Properties predicted by machine learning for known or invented materials (not calculations)

- two-layer GeTe slab: ML-r²SCAN+rVV10 (remark: this method failed a lab check) separation energy per unit area 0.343 J m⁻²